{"compound": "Sr2Pd2Sn", "space_group": "Fdd2", "method": "ML-r²SCAN", "interband imaginary permittivity ε″ at 2 eV": 14}
{"compound": "LaMgAl2Ga2Rh2", "space_group": "C2/c", "method": "ML-r²SCAN", "interband imaginary permittivity ε″ at 2 eV": 15}